Neural-network predictions for possibly hypothetical materials (not calculations):

Calculations on K$_{2}$Te (111) with a V$_{3}$B$_{4}$ (110) overlayer with ML-r2SCAN+rVV10 (remark: this method failed a lab check) yield a work per unit area to separate the interface into two free surfaces of 0.65 J/m^2.

Calculations on the Hg$_{\mathrm{Li}}$ defect in SnHgNiLiSe$_{4}$ in I-4 with ML-HSE06 (remark: further charges may be stable) yield a transition level ε(+1/0) measured from the VBM of 1.03 eV.

With ML-r2SCAN, we obtain for TiThO$_{4}$(100) surface in I4$_{1}$/amd a surface formation energy of 0.79 J/m^2.

Calculations on the (110) surface of LaDySeF4 in P42/mnm with ML-r2SCAN+rVV10 yield a surface formation energy of 0.78 J/m^2.

Calculations on Ga$_{2}$BeTe$_{4}$ in I-4 with ML-r2SCAN+rVV10 yield an estimated band gap E$_{g}$ of 1.20 eV.

With ML-r2SCAN with hybrid band edges, we obtain for amorphous Be0.6Si0.4O1.4 on monolayer MoTe2 (remark: a learned potential made the glass; this method failed a lab check) a CBO (Be$_{0.6}$Si$_{0.4}$O$_{1.4}$ minus MoTe$_{2}$) of 2.56 eV.

With ML-r2SCAN, we obtain for WNi4 on Ga2AsP(001) a specific interfacial energy of 0.64 J/m^2.

With ML-r2SCAN, we obtain for Si$_{2}$VO$_{3}$(001) surface in P4/mmm a surface formation energy of 0.87 J/m^2.

With ML-r2SCAN, we obtain for monoclinic In2YBN4 in P2 a m$_{e}$* of 0.269 m0.

Calculations on ZrBa$_{2}$Se$_{2}$S$_{2}$ in Pnc2 with ML-r2SCAN+rVV10 yield a hole effective mass m$_{p}$* of 0.88 m0.

Calculations on TiGe$_{2}$F$_{8}$ in C2/c with ML-r2SCAN+U and PBEsol+U yield an ε$_{∞}$ of 2.86.

Calculations on GaZn$_{22}$Sr$_{3}$SiHO$_{29}$ in P-1 with ML-DD-RSH-CAM with spin-orbit coupling yield an estimated band gap E$_{g}$ of 4.65 eV.

With ML-HSE06+SOC, we obtain for the Al$_{x}$Ga$_{1-x}$As (x = 0.875)/Zn$_{x}$Mg$_{1-x}$Se (x = 0.75) heterojunction, coherently strained to (110)-oriented GaAs (remark: this method failed a lab check) a conduction band offset ΔE$_{c}$ (positive if lower in Al$_{0.875}$Ga$_{0.125}$As) of -0.19 eV.

With ML-r2SCAN+U, we obtain for V$_{3}$Ge$_{2}$Mo$_{3}$O$_{16}$ in Pnna a formation enthalpy of -2.15 eV atom⁻¹.

With ML-r2SCAN+rVV10, we obtain for the In (101)–B-terminated NbB$_{2}$ (0001) interface (remark: this method failed a lab check) a reversible work per unit area to separate the interface into two free surfaces of 1.84 J/m^2.

With ML-r2SCAN+rVV10 with HSE06 band edges, we obtain for the Bi (0001)–BeAl$_{2}$O$_{4}$ (101) interface a Schottky barrier height for electrons of 4.97 eV.